Surrogate-model predictions

Crystal & System & Theory & Migration barrier [eV] \\
\hline
3C-SiC & migration of the Ru$_{Si}$–V$_{Si}$ pair, 1+ charge state & ML-predicted DFT-r2SCAN & 5.39 \\